Machine-learning estimates for possibly hypothetical materials:

orthorhombic Ba3CaGeN4 [Pnna, orthorhombic] | ML-r2SCAN meta-GGA | total (electronic + ionic) dielectric constant: 24.2